# Neural-network predictions for real and hypothetical materials

## Hg₀.₃₇₅Mg₀.₆₂₅Te/GaSb heterostructure, (001) orientation, at the in-plane lattice constant of Hg₀.₃₇₅Mg₀.₆₂₅Te
ML-HSE06 with spin–orbit coupling results
remark: this method failed a lab check
valence band offset (Hg₀.₃₇₅Mg₀.₆₂₅Te relative to GaSb): -1.01 eV

## As₆MgP₄Zn₄ [P2, #3], temperature: 300
ML-DFT (r2SCAN) results
isotopically pure average lattice thermal conductivity at 300 K (r2SCAN, BTE): 7.9 W/m·K

## B₂Cr₃FeGeZr [Cmc2₁, #36], single Cr ↔ B site swap, charge: 0
ML-DFT (r2SCAN) results
site-exchange energy for two neighboring atoms: 2.29 eV

## amorphous Sn51Sb36Te13
ML-r2SCAN+rVV10 results
remark: a learned potential made the glass
mass density ρm: 6.12 g/cm3

## Ba₂Fe₂Pd₁₅ [R3̄m, #166]
ML-DFT (r2SCAN) results
estimated band-gap energy: 0.00 eV

## glassy Ge–Te–Se (51 at.% Ge, 18 at.% Te and 31 at.% Se)
ML-r2SCAN with HSE06's shift results
remark: a learned potential made the glass; this method failed a lab check
estimated optical band gap Eg from the Tauc plot: 0.57 eV

## Au2BiSb [R-3m], Bi migration by the vacancy mechanism, path: the easiest
ML-r2SCAN on a learned potential's paths results
migration barrier Em: 0.96 eV

## HfIr₃ (110) [Pm3̄m] on top of IrP₃ (100) [Im3̄]
ML-r2SCAN+rVV10 with HSE06 band edges results
remark: this method failed a lab check
Schottky barrier height for electrons: 1.04 eV